Approximate values: calculated results with some random noise added.

The migration energy for two-dimensional diffusion in the (0 0 1) plane obtained with approximate r2SCAN for Mo_i diffusion in BeO (No. 186, wurtzite, charge state +2, unpaired electrons: 2) is about 1.4 eV.
Approximate r2SCAN | the Si0.5Ge0.5/Si(001) heterostructure with an interfacial Ge or Si atom replaced by C (incorporated dose: 0.84x10^14 at/cm2) (remark: the alloy is an ordered stand-in) | change in ΔE_v and ΔE_c (Si0.5Ge0.5 − Si) | -0.01 eV
If you need the change in electron Schottky barrier height for Al for Si in plane 5 (site 1, with 2 Ge and 2 Si as neighbours) at a contact of amorphous Ti0.50(Si,Ge)0.50 on Si0.5Ge0.5, sample 2, approximate r²SCAN (VASP, relaxed, k points: 4) gives about 0.8 eV.
Going by approximate HSE06, the binding energy of the complex (neutral defects, energy released on pairing) for the In-B pair (In_Si–B_Si) in Si should be about 0.27 eV.
Note on monolayer MoSeTe stacked on monolayer bismuth selenide (remark: unreliable, as it has next to no gap): band offset CBM(MoSeTe) − CBM(Bi2Se3) with approximate r²SCAN+rVV10 with HSE06 band edges is 1.45 eV.
The approximate r2SCAN functional places the barrier to long-range migration in three dimensions for Ca migration by the vacancy mechanism in ZnS (F-43m, zinc-blende, on Zn's site, paired with a vacancy of Zn, charge -2) (remark: The r2SCAN search in 216 sites also met a path whose top is at only about 1.3 eV) at about 1.17 eV.
For the Y-Ge pair (Y_Al–Ge_Al) in AlN, approximate HSE06 gives the binding energy of the complex (neutral defects, energy released on pairing) as 0.7 eV.
If approximate r²SCAN+rVV10 with HSE06 band edges is used for monolayer tin monoxide stacked on monolayer MoSeTe (remark: this method failed a lab check: barrier for holes), the resulting band offset VBM(MoSeTe) − VBM(SnO) is about 0.90 eV.
Question: For the Zr-W pair (Zr_In–W_In) in bixbyite In2O3 (No. 206), what is the binding energy of the complex (neutral defects, energy released on pairing) in approximate HSE06? Answer: about -0.09 eV.
For ZnPS3 on In2Se3-oct, approximate r²SCAN+rVV10 with HSE06 band edges gives the band offset CBM(ZnPS3) − CBM(In2Se3-oct) as 2.14 eV.
Here the n-type SBH for PdGa5 on AlP(001) (remark: this method failed its lab check) is given by approximate r²SCAN with HSE06 band edges as about 1.05 eV.
In approximate r²SCAN with HSE06 band edges, the p-type SBH associated with the β-Ga2O3 (-201)–NbRh interface (remark: this method failed its lab check) is 4.11 eV.
The approximate HSE06 + SOC number for the segregation energy with respect to a bulk site of substitutional P on Si site 1 (1 Ti and 3 Si neighbors) in the film of the amorphous Ti0.50Si0.50/Si contact (sample 4) is about -0.93 eV.
Question: For the junction between GaSb0.8125As0.1875 and indium arsenide on a (110) InAs substrate, what is the band offset VBM(GaAs0.1875Sb0.8125) − VBM(InAs) in approximate HSE06 + SOC? Answer: about 0.5 eV.
The binding energy of the complex (p-type limit, E_F = E_v, energy released on pairing) that approximate HSE06 assigns to the Mg-C pair (Mg_Ga–C_N) in GaN (remark: the host may rearrange around C_N(+3)) is 3.04 eV.
For the Mo-Cl pair (Mo_W–Cl_S) in 2H-WS2 (No. 194), the binding energy of the complex (neutral defects, energy released on pairing) expected from approximate HSE06 is 0.62 eV.
The entry for Ar_i diffusion in Si2N2O (No. 36, orthorhombic, charge state 0) records the approximate HSE06 migration barrier along [0 0 1] as about 1.11 eV.
The segregation energy with respect to a bulk site obtained with approximate HSE06 + SOC for P in a void of the film (site 2, with 3 Hf and 5 Si as neighbours) at a contact of amorphous Hf0.50Si0.50 on Si, sample 3 (remark: the film changed) is about 0.2 eV.
